Crystal; Space group; Theory; Spectral reflectance R(λ) at 633 nm [%]
CaMg6Ta4N8; P-3m1; ML-r2SCAN+rVV10; 45.1